Task: estimate the ML-DFT-r2SCAN result for a neutral Sr vacancy in Sr2InAlO5 [Pnma] (Sr-rich).
Answer: E_form 8.52 eV

Q: What does ML-DFT-r2SCAN give for a V_O^{0} center in monoclinic Sr4Ir3O10 [P2_1/c, No. 14] (O-rich chemical potentials)?
A: The E_form is 3.14 eV.

Task: estimate the ML-r2SCAN+D4 result for a V_S^{0} center in tetragonal Mn3NbRuS7 [I-4m2, No. 119] (S-rich chemical potentials).
Answer: E_form 2.66 eV

Task: estimate the ML-r2SCAN+rVV10 result for a V_Ba^{0} center in orthorhombic Ba2Zn9Ge4I8Br16 [Amm2, No. 38] (Ba-rich chemical potentials).
Answer: E_form 6.24 eV

Task: estimate the ML-r2SCAN+U result for a neutral O vacancy in Li3Mg2Cr3Ge4O16 [C2/m] (O-rich).
Answer: E_form 4.40 eV

Task: estimate the ML-DFT-r2SCAN result for a V_S^{0} center in tetragonal Ga4GeS4 [I-4, No. 82] (S-rich chemical potentials).
Answer: E_form 3.00 eV

Q: What does ML-DFT-r2SCAN give for a V_Ga^{0} center in cubic PtGa3 [Pm-3m, No. 221] (Ga-rich chemical potentials)?
A: The E_form is -0.32 eV.

Q: What does ML-r2SCAN+U give for a neutral Gd vacancy in GdVO3 [Pnma] (Gd-rich)?
A: The E_form is 6.58 eV.

Task: estimate the ML-DFT-r2SCAN result for a V_Nd^{0} center in tetragonal NdZn2Ge2 [I4/mmm, No. 139] (Nd-rich chemical potentials).
Answer: E_form 2.63 eV

Q: What does ML-DFT-r2SCAN give for a V_Sb^{0} center in cubic Ba2GaSbO6 [Fm-3m, No. 225] (Sb-rich chemical potentials)?
A: The E_form is 10.45 eV.

Task: estimate the ML-DFT-r2SCAN result for a V_W^{0} center in tetragonal La2W2O9 [P-42_1m, No. 113] (W-rich chemical potentials).
Answer: E_form 13.19 eV

Q: What does ML-DFT-r2SCAN give for a neutral Rh vacancy in RhNO4 [Imma] (Rh-rich)?
A: The E_form is 3.48 eV.

Task: estimate the ML-DFT-r2SCAN result for a V_Au^{0} center in tetragonal Sr2Au2Ca [P4_2/mnm, No. 136] (Au-rich chemical potentials).
Answer: E_form 1.81 eV

Task: estimate the ML-r2SCAN+rVV10 result for a V_Ag^{0} center in monoclinic AgSb6S9 [C2/m, No. 12] (Ag-rich chemical potentials).
Answer: E_form 0.47 eV

Task: estimate the ML-DFT-r2SCAN result for a V_Si^{0} center in orthorhombic Ti2CuAuSi2 [Pmn2_1, No. 31] (Si-rich chemical potentials).
Answer: E_form 1.93 eV

Q: What does ML-DFT-r2SCAN give for a neutral La vacancy in Bi3La3S [R-3] (La-rich)?
A: The E_form is 4.59 eV.